These calculated values have been blurred a little, so none is exact

According to approximate HSE06, the C-on-O substitution as a nearest neighbour of the O monovacancy in monoclinic HfO2 (remark: C_O–v_O(+6) may not be converged) has a transition level above valence band (+6/+4) of 2.75 eV.
According to approximate HSE06, B on C's site next to interstitial H in 3C-SiC in F-43m has a +1/0 level, VBM-referenced of 0.08 eV.
According to approximate HSE06, As on N's site next to Mn on Ga's site in wurtzite GaN has an energy of the +2/+1 transition above the valence band top of 0.09 eV.
According to approximate HSE06, a missing aluminum atom beside a boron atom occupying an aluminum site in wurtzite AlN in P63mc (remark: B_Al–v_Al(+3) can rearrange into a lower defect; the host may rearrange around B_Al–v_Al(+3); B_Al–v_Al can rearrange into a lower defect) has a +3/+1 level relative to the VBM of 0.31 eV.
According to approximate HSE06, the 1NN complex of one H atom in an interstitial position with Mg occupying one Zr site in monoclinic ZrO2 in P21/c (remark: the host may rearrange around Mg_Zr–H_i(+1)) has a transition level for +1/-1 relative to the VBM of 0.76 eV.
According to approximate HSE06, a complex of substitutional F on the O site and Zr on the Y sublattice at nearest-neighbour separation in cubic Y2O3 has a 0/-1 level, VBM-referenced of 5.18 eV.